Estimated by a model fitted to DFT

Rh (111) on a MnP-structured PdSi (111) substrate by ML-estimated r2SCAN+rVV10 (remark: this method has passed no lab check, and failed one on pairs that react) → work of separation 3.97 J/m²
Ir (100) [Fm-3m]/RhSi (110) [P2_13] junction by ML-estimated r2SCAN+rVV10 → work of separation 4.77 J/m²
AuZn (100) [Pm-3m]/Ta2C (01-11) [P-3m1] junction by ML-estimated r2SCAN+rVV10 → work of separation 3.09 J/m²
Y3Ge4 (001) [Cmcm]/Rb2Te (111) [Fm-3m] junction by ML-estimated r2SCAN+rVV10 (remark: this method failed a lab check: work of separation) → work of separation 0.62 J/m²
As (0001) [R-3m]/PrB6 (111) [Pm-3m] junction by ML-estimated r2SCAN+rVV10 → work of separation 0.55 J/m²
Cmcm YGe(001) on Pnma Nb2C(100) by ML-estimated r2SCAN+rVV10 → work of separation 2.6 J/m²
PdCu3 (110) [Pm-3m]/BiO2 (100) [C2/c] junction by ML-estimated r2SCAN+rVV10 (remark: this method failed a lab check: work of separation) → work of separation 1.7 J/m²
V2AlC (0001) [P6_3/mmc]/Ir3Si (001) [I4/mcm] junction by ML-estimated r2SCAN+rVV10 → work of separation 6.47 J/m²
Nb (111) [Im-3m]/K2SiF6 (111) [Fm-3m] junction by ML-estimated r2SCAN+rVV10 (remark: this method failed a lab check: work of separation) → work of separation 0.37 J/m²
PtSn (10-10) [P6_3/mmc]/RbSmSe2 (0001) [R-3m] junction by ML-estimated r2SCAN+rVV10 (remark: this method failed a lab check: work of separation) → work of separation 0.38 J/m²
Pd7Se4 (010) [P2_12_12]/AgGaSe2 (101) [I-42d] junction by ML-estimated r2SCAN+rVV10 (remark: this method failed a lab check: work of separation) → work of separation 1.19 J/m²
Ga2O3 (0001) [R-3c]/ZnTiO3 (0001) [R-3] junction by ML-estimated r2SCAN+rVV10 → work of separation 2.32 J/m²
MoGe2 (101) [Pnma]/TiO2 (110) [P4_2/mnm] junction by ML-estimated r2SCAN+rVV10 (remark: this method failed a lab check: work of separation) → work of separation 1.02 J/m²
Mg2SiO4 (100) [Pnma]/BiOF (001) [P4/nmm] junction by ML-estimated r2SCAN+rVV10 → work of separation 0.82 J/m²
Rh (100) [Fm-3m]/W (110) [Im-3m] junction by ML-estimated r2SCAN+rVV10 → work of separation 6.57 J/m²
MnBi (10-10) [P6_3/mmc]/SiO2 (01-11) [P3_221] junction by ML-estimated r2SCAN+rVV10 (remark: this method failed a lab check: work of separation) → work of separation 0.56 J/m²